In0.1875Al0.8125As0.5625Sb0.4375/Hg0.6875Cd0.3125S on InP(001); ML-HSE06 + SOC (remark: this method failed a lab check); conduction-band edge of Hg0.6875Cd0.3125S above that of In0.1875Al0.8125As0.5625Sb0.4375: -1.5 eV
AuScSnS3 [Cmcm]; ML-DFT-r2SCAN; modulus of rigidity (G): 26 GPa